Properties predicted by machine learning

amorphous SiO2/HfO2 gate stack with 75% Ce–25% Ca oxide dipole layer by ML-r2SCAN meta-GGA (remark: a learned potential made the glass; this method failed a lab check; the HfO2 is largely crystalline) → ΔVth -0.546 V
a-SiO2/strontium oxide/a-HfO2 heterostructure with an interlayer cation sheet density of 3.6×10¹⁴ cm⁻² by ML-r2SCAN meta-GGA (remark: a learned potential made the glass; this method failed a lab check; the HfO2 is largely crystalline) → ΔVth -1.148 V
amorphous SiO2/HfO2 gate stack with 75% Nb–25% Ti oxide dipole layer by ML-r2SCAN meta-GGA (remark: a learned potential made the glass; this method failed a lab check; the HfO2 is largely crystalline) → ΔVth -0.199 V
amorphous SiO2/HfO2 gate stack with 75% Cs–25% Al oxide dipole layer by ML-r2SCAN meta-GGA (remark: a learned potential made the glass; this method failed a lab check; the HfO2 is largely crystalline) → ΔVth -1.750 V
a-SiO2/indium oxide/a-HfO2 heterostructure with an interlayer cation sheet density of 10.9×10¹⁴ cm⁻² by ML-r2SCAN meta-GGA (remark: a learned potential made the glass; this method failed a lab check; the HfO2 is largely crystalline) → ΔVth -0.168 V
amorphous SiO2/HfO2 gate stack with 75% Nd–25% Dy oxide dipole layer by ML-r2SCAN meta-GGA (remark: a learned potential made the glass; this method failed a lab check; the HfO2 is largely crystalline) → ΔVth -0.538 V
amorphous SiO2/HfO2 gate stack with 50% P–50% W oxide dipole layer by ML-r2SCAN meta-GGA (remark: a learned potential made the glass; this method failed a lab check; the HfO2 is largely crystalline) → ΔVth -0.353 V
amorphous SiO2/HfO2 gate stack with 75% B–25% In oxide dipole layer by ML-r2SCAN meta-GGA (remark: a learned potential made the glass; this method failed a lab check; the HfO2 is largely crystalline) → ΔVth -0.127 V
amorphous SiO2/HfO2 gate stack with 50% La–50% W oxide dipole layer by ML-r2SCAN meta-GGA (remark: a learned potential made the glass; this method failed a lab check; the HfO2 is largely crystalline) → ΔVth -0.418 V
amorphous SiO2/HfO2 gate stack with 75% Li–25% Nb oxide dipole layer by ML-r2SCAN meta-GGA (remark: a learned potential made the glass; this method failed a lab check; the HfO2 is largely crystalline) → ΔVth -0.805 V
amorphous SiO2/HfO2 gate stack with 75% Pr–25% B oxide dipole layer by ML-r2SCAN meta-GGA (remark: a learned potential made the glass; this method failed a lab check; the HfO2 is largely crystalline) → ΔVth -0.509 V
amorphous SiO2/HfO2 gate stack with 75% Ag–25% Zr oxide dipole layer by ML-r2SCAN meta-GGA (remark: a learned potential made the glass; this method failed a lab check; the HfO2 is largely crystalline) → ΔVth -0.843 V
amorphous SiO2/HfO2 with an oxide layer of 75% Sm and 25% Mg by ML-r2SCAN meta-GGA (remark: a learned potential made the glass; this method failed a lab check; the HfO2 is largely crystalline) → ΔVth -0.477 V
amorphous SiO2–HfO2 dielectric stack incorporating an interlayer of yttrium oxide by ML-r2SCAN meta-GGA (remark: a learned potential made the glass; this method failed a lab check; the HfO2 is largely crystalline) → ΔVth -0.389 V
amorphous SiO2/HfO2 gate stack with 75% Zr–25% Gd oxide dipole layer by ML-r2SCAN meta-GGA (remark: a learned potential made the glass; this method failed a lab check; the HfO2 is largely crystalline) → ΔVth -0.167 V
amorphous SiO2/HfO2 with an oxide layer of 75% P and 25% In by ML-r2SCAN meta-GGA (remark: a learned potential made the glass; this method failed a lab check; the HfO2 is largely crystalline) → ΔVth -0.386 V
amorphous SiO2/HfO2 gate stack with 75% Zr–25% Ra oxide dipole layer by ML-r2SCAN meta-GGA (remark: a learned potential made the glass; this method failed a lab check; the HfO2 is largely crystalline) → ΔVth -0.493 V
amorphous SiO2/HfO2 gate stack with 75% Li–25% Gd oxide dipole layer by ML-r2SCAN meta-GGA (remark: a learned potential made the glass; this method failed a lab check; the HfO2 is largely crystalline) → ΔVth -0.772 V
amorphous SiO2/HfO2 gate stack with 75% P–25% Pb oxide dipole layer by ML-r2SCAN meta-GGA (remark: a learned potential made the glass; this method failed a lab check; the HfO2 is largely crystalline) → ΔVth -0.700 V
amorphous SiO2/HfO2 gate stack with 75% La–25% Pb oxide dipole layer by ML-r2SCAN meta-GGA (remark: a learned potential made the glass; this method failed a lab check; the HfO2 is largely crystalline) → ΔVth -0.739 V
amorphous SiO2/HfO2 gate stack with 75% Ho–25% Pb oxide dipole layer by ML-r2SCAN meta-GGA (remark: a learned potential made the glass; this method failed a lab check; the HfO2 is largely crystalline) → ΔVth -0.512 V
amorphous SiO2/HfO2 gate stack with 75% V–25% Pa oxide dipole layer by ML-r2SCAN meta-GGA (remark: a learned potential made the glass; this method failed a lab check; the HfO2 is largely crystalline) → ΔVth -0.247 V
amorphous SiO2/HfO2 gate stack with 75% La–25% Pa oxide dipole layer by ML-r2SCAN meta-GGA (remark: a learned potential made the glass; this method failed a lab check; the HfO2 is largely crystalline) → ΔVth -0.466 V